{"formula": "tetragonal CaFrP", "sg": "P4/nmm, no. 129", "xc": "ML-r²SCAN+rVV10", "hole mass [m_e]": 1.92}
{"formula": "triclinic C8H14N4O4", "sg": "P-1, no. 2", "xc": "ML-r²SCAN+rVV10", "hole mass [m_e]": 7.9}
{"formula": "Er(OH)Se", "sg": "R-3m", "xc": "ML-r²SCAN+rVV10", "hole mass [m_e]": 0.81}
{"formula": "NiFe2Cl6", "sg": "P2/m", "xc": "ML-r²SCAN+U+rVV10", "hole mass [m_e]": 10.3}
{"formula": "Al2Si2O7", "sg": "P-1", "xc": "ML-r²SCAN", "hole mass [m_e]": 6.6}
{"formula": "monoclinic CrFrP2Se7", "sg": "C2, no. 5", "xc": "ML-r²SCAN+rVV10", "hole mass [m_e]": 3.21}
{"formula": "orthorhombic RhPS", "sg": "Pbca, no. 61", "xc": "ML-r²SCAN", "hole mass [m_e]": 0.62}
{"formula": "monoclinic CoCsRbBr4", "sg": "P21/m, no. 11", "xc": "ML-r²SCAN+U+rVV10", "hole mass [m_e]": 4.7}
{"formula": "CsBa2Mg2F9", "sg": "R3m", "xc": "ML-r²SCAN", "hole mass [m_e]": 10.5}
{"formula": "BaHf4O9", "sg": "P321", "xc": "ML-r²SCAN", "hole mass [m_e]": 4.8}
{"formula": "monoclinic PtCoBa2S4O16", "sg": "C2/m, no. 12", "xc": "ML-r²SCAN+U", "hole mass [m_e]": 10.5}
{"formula": "orthorhombic BeMg2Te3", "sg": "Cmc21, no. 36", "xc": "ML-r²SCAN+rVV10", "hole mass [m_e]": 0.80}
{"formula": "tetragonal Al2Ba3F12", "sg": "P4/mbm, no. 127", "xc": "ML-r²SCAN", "hole mass [m_e]": 12.1}
{"formula": "orthorhombic MgPd2P2O8", "sg": "Fddd, no. 70", "xc": "ML-r²SCAN", "hole mass [m_e]": 3.17}
{"formula": "orthorhombic CaPb2O5", "sg": "Cmcm, no. 63", "xc": "ML-r²SCAN", "hole mass [m_e]": 1.91}
{"formula": "orthorhombic PuRb2Br4Cl2", "sg": "Pbcm, no. 57", "xc": "ML-r²SCAN+rVV10", "hole mass [m_e]": 2.84}
{"formula": "trigonal Ca2CuCl6", "sg": "P-31m, no. 162", "xc": "ML-r²SCAN+U+rVV10", "hole mass [m_e]": 6.1}
{"formula": "orthorhombic Sn2In2La2Sr4Rb2Te13", "sg": "Cmc21, no. 36", "xc": "ML-r²SCAN+rVV10", "hole mass [m_e]": 0.77}
{"formula": "monoclinic WBa3O6", "sg": "P21/c, no. 14", "xc": "ML-r²SCAN", "hole mass [m_e]": 5.1}
{"formula": "Ba9Sn3Te2Se", "sg": "Pnma", "xc": "ML-r²SCAN", "hole mass [m_e]": 1.38}
{"formula": "tetragonal Be2LiBO4", "sg": "I-42m, no. 121", "xc": "ML-r²SCAN", "hole mass [m_e]": 2.07}
{"formula": "monoclinic ZnHf6Ba10S21O2", "sg": "Pm, no. 6", "xc": "ML-r²SCAN+rVV10", "hole mass [m_e]": 1.72}
{"formula": "orthorhombic VBa2KO5", "sg": "Immm, no. 71", "xc": "ML-r²SCAN", "hole mass [m_e]": 2.81}
{"formula": "monoclinic TaCa2K3O6", "sg": "C2/m, no. 12", "xc": "ML-r²SCAN", "hole mass [m_e]": 4.3}
{"formula": "orthorhombic BiCs2Sb2", "sg": "Fmmm, no. 69", "xc": "ML-r²SCAN+rVV10", "hole mass [m_e]": 0.54}
{"formula": "Cu2B2Te3S", "sg": "C2", "xc": "ML-r²SCAN+rVV10", "hole mass [m_e]": 0.39}
{"formula": "rhombohedral CoAlF6", "sg": "R-3, no. 148", "xc": "ML-r²SCAN", "hole mass [m_e]": 15.0}
{"formula": "triclinic AgGaCl4O12", "sg": "P-1, no. 2", "xc": "ML-r²SCAN+rVV10", "hole mass [m_e]": 12.7}
{"formula": "orthorhombic SnTiAg2S4", "sg": "Pmn21, no. 31", "xc": "ML-r²SCAN+rVV10", "hole mass [m_e]": 1.07}
{"formula": "rhombohedral CrCe6Br17Cl4", "sg": "R-3m, no. 166", "xc": "ML-r²SCAN+U+rVV10", "hole mass [m_e]": 39}
{"formula": "monoclinic PaLiN2", "sg": "P2/m, no. 10", "xc": "ML-r²SCAN", "hole mass [m_e]": 1.07}
{"formula": "triclinic CoPr6Br10", "sg": "P-1, no. 2", "xc": "ML-r²SCAN+rVV10", "hole mass [m_e]": 3.19}